- Ca₀.₅Pb₀.₅Zr₀.₂₅Hf₀.₇₅O₃/SrZrO₃ heterojunction grown on SrHfO₃(001): an ML model of a dielectric-dependent hybrid with spin–orbit coupling (remark: this method failed a lab check) VBO (Ca₀.₅Pb₀.₅Zr₀.₂₅Hf₀.₇₅O₃ − SrZrO₃) 1.45 eV
- trigonal NiSn₅Te₆S₂₄ in #162, temperature: 300: ML-r2SCAN+rVV10 κL (avg., isotopically pure, 300 K, r2SCAN-BTE) 1.97 W/m-K